Machine-learning estimates, not calculations

YB12 (110) on V2AlC (0001) by surrogate r²SCAN+rVV10 => W_sep 5.24 J/m²
CaTi2O4 (010) on ZnF2 (110) by surrogate r²SCAN+rVV10 (remark: this method failed a lab check: work of separation) => W_sep 1.5 J/m²